As a reference point, Gd1 K1 S8 W2 has an ML-estimated thermal conductivity k of 2.01 W/(m K).
By comparison, the ML-estimated room-temperature thermal conductivity of Cu1 Te2 Tl3 is 1.26 W/(m K).
Pb0.82Ge0.18Se possesses an ML-estimated thermal conductivity of 1.00 W/(m K).
Hi all, just a reminder that the ML-estimated total thermal conductivity of Ga2Se2.07Te0.93 is 2.7 W/(m K).
Na2 O3 Ti1 possesses an ML-estimated room-temperature thermal conductivity of 5.5 W/m·K.
Na0.8Li0.2Cl is characterized by an ML-estimated thermal conductivity of 6.5 W/(m K).
As a reference point, CeGaO3 has an ML-estimated thermal conductivity of 8.2 W m⁻¹ K⁻¹.
The ML-estimated thermal conductivity of Ca2.33Ho1.67Bi3 at room temperature is 1.0 W/(m K).
The ML-estimated thermal conductivity of Nb1 P1 Si1 (P4/nmm) is roughly 18.8 W/mK.
Furthermore, As2S7 exhibits an ML-estimated thermal conductivity of 2.93 W/(m K).
The ML-estimated thermal conductivity k of Ga1 Sb1 Zr1 (F-43m) is close to 23.2 W/m·K.